Surrogate-model predictions

alpha-Al2O3 in R-3c, Ag on Al's site next to Mo on Al's site by ML-estimated HSE06 → binding energy (positive if they attract) (Ag_Al(-1) + Mo_Al(+2) → Ag_Al–Mo_Al(+1)) 2.15 eV
MgO in Fm-3m, C on Mg's site next to Na on Mg's site by estimated HSE06 → binding energy (positive if they attract) (C_Mg(-2) + Na_Mg(-1) → C_Mg–Na_Mg(-3)) -0.39 eV
2H-tungsten(IV) selenide in #194, Ta substitutional on W paired with a Mo substitutional on W by surrogate HSE06 → binding energy (positive if they attract) (between neutral defects) -0.16 eV
HfZrO4 in Pc, Mg on Zr's site next to Ta on Hf's site, an ordered alloy by ML-predicted HSE06 → binding energy (positive if they attract) (between neutral defects) 3.88 eV
α-quartz germanium oxide, Y substitutional on Ge paired with a Cl substitutional on O by ML-estimated HSE06 → binding energy (positive if they attract) (between neutral defects) 4.76 eV
Cu2O in Pn-3m, Al on Cu's site next to Ge on Cu's site by surrogate HSE06 → binding energy (positive if they attract) (Fermi level at the valence band's top) -1.39 eV
diamond (carbon), interstitial H paired with F at a substitutional site by estimated HSE06 → binding energy (positive if they attract) (between neutral defects) 4.29 eV
tetragonal SrTiO3 in I4/mcm, Zn on Sr's site next to a vacancy of Ti by ML-HSE06 → binding energy (positive if they attract) (between neutral defects) 0.3 eV
cubic gallium(III) arsenide, Li substitutional on Ga paired with a Cu substitutional on Ga by ML-HSE06 → binding energy (positive if they attract) (Cu_Ga(-1) + Li_Ga(-1) → Cu_Ga–Li_Ga(-2)) 0.13 eV
zinc-blende SiGe in F-43m, B on Si's site next to Bi on Ge's site, an ordered alloy by estimated HSE06 → binding energy (positive if they attract) (B_Si(-1) + Bi_Ge(+1) → B_Si–Bi_Ge(0)) 0.56 eV
β-Ga2O3 in C2/m, B on Ga's site next to Cl on O's site by estimated HSE06 → binding energy (positive if they attract) (B_Ga(0) + Cl_O(+1) → B_Ga–Cl_O(+1)) 0.84 eV
diamond-cubic germanium, Sn at a substitutional site paired with Au at a substitutional site by estimated HSE06 → binding energy (positive if they attract) (Au_Ge(0) + Sn_Ge(0) → Au_Ge–Sn_Ge(0)) 0.18 eV